Surrogate-model predictions

At the ML-predicted HSE06 level, the 1NN complex of substitutional As on the B site with the Sc_B substitutional defect in bulk hexagonal BN (remark: shallow levels aren't counted) shows a transition level above valence band (0/-1) of 4.7 eV.
According to ML-estimated HSE06, the nearest-neighbour configuration of substitutional Lu on the Al site and substitutional Mo on the Al site in α-Al2O3 [R-3c] has a reaction energy gain for Lu_Al(0) + Mo_Al(0) → Lu_Al–Mo_Al(0) of 0.2 eV.